| Compound | Functional | Remark | Result |
|---|---|---|---|
| F-43m BAs(111)B on Pm-3m BaSnO3(100) | ML-r2SCAN+rVV10 with HSE06 band edges | - | valence band step from BaSnO3 to BAs 2.86 eV |
| Fm-3m RbI(110) on Pnma GeS(001), fit 3 | ML-r2SCAN+rVV10 with HSE06 band edges | - | valence band step from GeS to RbI -1.25 eV |
| R-3c NaNO3(10-14) on P-1 HfZrO4(001) [baddeleyite (001)] | ML-r2SCAN+rVV10 with HSE06 band edges | - | valence band step from HfZrO4 to NaNO3 -0.89 eV |
| R-3m KNdS2 (10-14)/R-3c Al2O3 (0001) | ML-r2SCAN+rVV10 with HSE06 band edges | 4f levels left out | valence band step from Al2O3 to KNdS2 1.96 eV |
| Pca21 ZrO2 (110)/P-3m1 SrMg2N2 (0001) | ML-r2SCAN+rVV10 with HSE06 band edges | - | valence band step from SrMg2N2 to ZrO2 -2.53 eV |
| Pa-3 PtAs2(100) on Pnma ScAlO3(110) | ML-r2SCAN+rVV10 with HSE06 band edges | - | valence band step from ScAlO3 to PtAs2 3.08 eV |
| P-6m2 InSe(0001) on Pmna PdP2O6(010) | ML-r2SCAN+rVV10 with HSE06 band edges | - | valence band step from PdP2O6 to InSe 2.37 eV |
| P4/nmm PbClF (001)/Pnnm PdO2 (010) | ML-r2SCAN+rVV10 with HSE06 band edges | - | valence band step from PdO2 to PbClF -0.19 eV |
| Fm-3m PbS (100)/P63mc ZnO (11-20) | ML-r2SCAN+rVV10 with HSE06 band edges | - | valence band step from ZnO to PbS 1.94 eV |
| R-3m LaCuO2 (01-12)/Fm-3m SnTe (100) | ML-r2SCAN+rVV10 with HSE06 band edges | - | valence band step from SnTe to LaCuO2 -2.22 eV |
| Fm-3m SrF2(110) on Pm-3m SrTiO3(110) | ML-r2SCAN+rVV10 with HSE06 band edges | - | valence band step from SrTiO3 to SrF2 -3.14 eV |
| Pm-3m BaZrO3 (100)/Fm-3m LiF (100) | ML-r2SCAN+rVV10 with HSE06 band edges | - | valence band step from LiF to BaZrO3 3.08 eV |
| P-3m1 MgO2H2(0001) on Pca21 HfO2(100) | ML-r2SCAN+rVV10 with HSE06 band edges | - | valence band step from HfO2 to MgO2H2 1.12 eV |
| Pm-3m LaAlO3 (110)/Pa-3 MgSe2 (100) | ML-r2SCAN+rVV10 with HSE06 band edges | - | valence band step from MgSe2 to LaAlO3 -2.32 eV |
| I-42d CdSiAs2 (101)/P63/mmc InGaO3 (0001) | ML-r2SCAN+rVV10 with HSE06 band edges | - | valence band step from InGaO3 to CdSiAs2 2.90 eV |
| Fm-3m MgS (100)/Fd-3m Si (110), lattice match 2 | ML-r2SCAN+rVV10 with HSE06 band edges | - | valence band step from Si to MgS -2.19 eV |
| P212121 KAs (001)/R-3c Al2O3 (01-12) | ML-r2SCAN+rVV10 with HSE06 band edges | - | valence band step from Al2O3 to KAs 4.48 eV |
| P63/mmc Al5C3N (0001)/P63/mmc MoTe2 (0001) | ML-r2SCAN+rVV10 with HSE06 band edges | - | valence band step from MoTe2 to Al5C3N 0.23 eV |
| P-3m1 La2O3 (0001)/R-3c CaCO3 (0001) | ML-r2SCAN+rVV10 with HSE06 band edges | - | valence band step from CaCO3 to La2O3 0.86 eV |
| Cmcm SnSe (010)/Pnma GeS (100) | ML-r2SCAN+rVV10 with HSE06 band edges | - | valence band step from GeS to SnSe 0.61 eV |
| C2/m ZnV2O6(001) on F-43m GaAs(111)B | ML-r2SCAN+rVV10 with HSE06 band edges | - | valence band step from GaAs to ZnV2O6 -2.94 eV |
| Pca21 HfO2(100) on P21/m TiS3(001) | ML-r2SCAN+rVV10 with HSE06 band edges | - | valence band step from TiS3 to HfO2 -2.23 eV |
| Pnma SnS (100)/4H SiC (11-20) | ML-r2SCAN+rVV10 with HSE06 band edges | - | valence band step from SiC to SnS 0.65 eV |
| C2/c LaNbO4 (010)/Fd-3m ZnAl2O4 (110) | ML-r2SCAN+rVV10 with HSE06 band edges | - | valence band step from ZnAl2O4 to LaNbO4 -0.30 eV |